Surrogate-model predictions

cubic CoSi(100)/tetragonal TiH2(112) stack by ML-predicted r²SCAN+rVV10 → work of separation 2.67 J m-2
tetragonal Ti5Si4(101)/cubic Tl2PtCl6(100) stack by ML-predicted r²SCAN+rVV10 (remark: this method failed a lab check: work of separation) → work of separation 1.22 J m-2